Machine-learning estimates for possibly hypothetical materials (not simulated directly).

Task: estimate the ML-DFT-HSE06 result for a-Sb21Si7Se72 (remark: a learned potential made the glass).
Answer: estimated bandgap without tail states 1.72 eV

Task: estimate the ML-DFT-HSE06 result for amorphous Si62Sr38 oxynitride with 22% N (remark: a learned potential made the glass).
Answer: estimated E_g (with band tails) 4.30 eV

Q: What does ML-r²SCAN+D3 give for a-Si11Ga12Sb4Se73 (remark: a learned potential made the glass)?
A: The estimated bandgap without tail states is 1.51 eV.

Task: estimate the ML-r²SCAN+D3 result for a-As14Se86 (remark: a learned potential made the glass).
Answer: estimated bandgap without tail states 1.61 eV

Q: What does ML-DFT-HSE06 give for amorphous 72.3SiO2-20.5Al2O3-7.2WO3 (mol%) (remark: a learned potential made the glass)?
A: The estimated E_g (with band tails) is 4.97 eV.

Task: estimate the ML-DFT-HSE06 result for amorphous 68.4SiO2-15.8Sc2O3-15.8La2O3 (mol%) (remark: a learned potential made the glass).
Answer: estimated E_g (with band tails) 5.73 eV

Task: estimate the ML-DFT-HSE06 result for a-La0.48Si0.45Y0.07O1.109N0.41 (remark: a learned potential made the glass).
Answer: estimated E_g (with band tails) 4.19 eV

Task: estimate the ML-DFT-r2SCAN result for a-Si0.68La0.26Y0.06O1.249N0.394 (remark: a learned potential made the glass).
Answer: estimated E_g (with band tails) 3.50 eV